Surrogate-model predictions

Within estimated r2SCAN+rVV10, the tetragonal MnPd(101)/cubic Li2Se(111) interface (remark: this method failed a lab check: work of separation) is found to have an interface separation energy of 0.98 J m⁻².
Within estimated r2SCAN+rVV10, P63/mmc Dy(10-10) on P4/mmm NbRu(110) is found to have an interface separation energy of 3.31 J m⁻².
Within estimated r2SCAN+rVV10, the hexagonal Cr2AlC(0001)/tetragonal Mn2Au(110) interface is found to have an interface separation energy of 4.37 J m⁻².
the tetragonal Ba2Nb5O9(001)/bcc Cs(100) interface was studied in estimated r2SCAN+rVV10, where its interface separation energy equals 1.12 J m⁻².
I4/mcm Mo5Si3(110) on F-43m InAs(110) was studied in estimated r2SCAN+rVV10 (remark: this method failed a lab check: work of separation), where its interface separation energy equals 2.23 J m⁻².
Al3Sc(111) on thortveitite-structured Sc2Si2O7(110) was studied in estimated r2SCAN+rVV10 (remark: this method failed a lab check: a work of adhesion's change between two substrates), where its work of interfacial separation per unit area equals 0.91 J m⁻².
the fluorite-type PtIn2(110)/tetragonal Cr5B3(112) interface was studied in estimated r2SCAN+rVV10, where its interface separation energy equals 3.03 J m⁻².
the hexagonal Sr(10-11)/rhombohedral Sr2NBr(10-14) interface was studied in estimated r2SCAN+rVV10 (remark: this method failed a lab check: work of separation), where its interface separation energy equals 0.59 J m⁻².
the orthorhombic Ru2Si(100)/hexagonal Mg(0001) interface was studied in estimated r2SCAN+rVV10, where its interface separation energy equals 3.33 J m⁻².
Within estimated r2SCAN+rVV10, the InSe(0001) (P63/mmc)/orthorhombic MgTe2O5(010) interface is found to have an interface separation energy of 0.25 J m⁻².
the tetragonal InGaSb2(100) [zincblende (110)]/monoclinic Ba2TiO4(10-1) interface was studied in estimated r2SCAN+rVV10, where its interface separation energy equals 0.87 J m⁻².
Within estimated r2SCAN+rVV10, the hexagonal TaB2(10-11)/rhombohedral NaRhO2(0001) interface (remark: this method failed a lab check: work of separation) is found to have an interface separation energy of 0.86 J m⁻².
the hexagonal HfB2(0001)/B2 PrCd(111) interface was studied in estimated r2SCAN+rVV10, where its interface separation energy equals 3.77 J m⁻².
the rhombohedral Bi(0001)/rhombohedral RbErO2(10-14) interface was studied in estimated r2SCAN+rVV10 (remark: this method failed a lab check: work of separation), where its interface separation energy equals 0.34 J m⁻².
Within estimated r2SCAN+rVV10, I4/mmm Gd2BiO2(001) on Pm-3m Fe4N(100) is found to have an interface separation energy of 3.18 J m⁻².
Within estimated r2SCAN+rVV10, the Chevrel-phase Mo3Te4(01-12)/hexagonal Pt2Ge(10-11) interface is found to have an interface separation energy of 1.22 J m⁻².